These calculated values have been blurred a little, so none is exact.

For an InxAl1−xP (x = 0.9375)/In0.5625Ga0.4375As0.625P0.375 heterostructure, pseudomorphic on InP(001), the valence band step from In0.5625Ga0.4375As0.625P0.375 to In0.9375Al0.0625P expected from approximate HSE06+SOC is about -0.12 eV.
According to approximate HSE06+SOC, the valence band step from AlP0.1875Sb0.8125 to InAs for an InAs/AlP1−xSbx (x = 0.8125) heterostructure, pseudomorphic on InAs(001) equals about -0.28 eV.
Approximate HSE06+SOC valence band step from Al0.0625Ga0.9375Sb to Al0.4375Ga0.5625Sb for an AlxGa1−xSb (x = 0.4375)/AlxGa1−xSb (x = 0.0625) heterostructure, pseudomorphic on InAs(001): about -0.17 eV.
The approximate HSE06+SOC functional places the valence band step from In0.5Al0.1875Ga0.3125As to InP for an InP/In0.5Al0.1875Ga0.3125As heterostructure, pseudomorphic on InP(110) at -0.36 eV.
Approximate HSE06+SOC puts the valence band step from GaAs0.375P0.625 to AlP for AlP/GaAs0.375P0.625 on AlP(001) at -0.87 eV.
Q: What is the approximate HSE06+SOC valence band step from Zn0.3125Cd0.6875S to Hg0.1875Mg0.8125S for a HgxMg1−xS (x = 0.1875)/ZnxCd1−xS (x = 0.3125) heterostructure, pseudomorphic on GaAs(001)? A: about -0.81 eV.
The short answer is that the approximate HSE06+SOC valence band step from GaSb to Al0.9375Ga0.0625Sb for Al0.9375Ga0.0625Sb/GaSb on GaSb(001) is -0.3 eV.
